VIr on CdS(0001) by ML-DFT (r2SCAN) → specific interface energy γi 0.89 J/m2
La₃Li₃Mg (space group Cmcm) by ML-DFT (r2SCAN) → free-carrier plasma frequency 2.03 eV
CoLa₄Zn(010) surface (space group Cm) by ML-DFT (r2SCAN) → E_surf 0.79 J/m2
glassy Al₀.₁₅Ga₀.₀₆Ge₀.₅Te₀.₂₉ by ML-r²SCAN+D3 (remark: a learned potential made the glass) → energy of formation -0.18 eV atom⁻¹
glassy SiYOxNy (Si:Y = 83:17, O:N = 44:56) by ML-DFT (r2SCAN) (remark: a learned potential made the glass) → dielectric constant κ (static) 9.2
BaGaSc (space group Imm2), (011) surface by ML-DFT (r2SCAN) → E_surf 0.58 J/m2
CuS₂Y (space group Pnma), Bi atom occupying a S lattice site, under the most favorable growth conditions for the defect by ML-r²SCAN with HSE06 band edges (remark: further charges may be stable) → E_form (EF at midgap) 2.47 eV
PtAl2 (space group P-3m1), (01-13) surface by an ML model of the study of adsorption in HSE06 (starting from r²SCAN's structures) → HSE06-calculated hydrogen adsorption energy ΔE_H -0.33 eV
a-Nb₀.₇Hf₀.₃O₂.₃₅–monolayer MoS₂ interface by ML-r²SCAN with hybrid band edges (remark: a learned potential made the glass; this method failed a lab check) → electron barrier from MoS₂ into Nb₀.₇Hf₀.₃O₂.₃₅ 0.71 eV
C₇H₁₃N₅ (space group P1̄), H vacancy migration, ion charge: 2, path: the easiest by ML-HSE06 on a learned potential's paths → E_mig 0.59 eV
Se₆TiV₂ (space group C2/m) by ML-hybrid DFT (HSE06) → estimated E_gap 0.00 eV
crystalline Mo₃YN₄ in contact with a-ZrO₂, with 2 interfacial O atoms per nm² by ML-DFT (r2SCAN) (remark: a learned potential made the glass; this method failed a lab check) → WF_eff 4.05 eV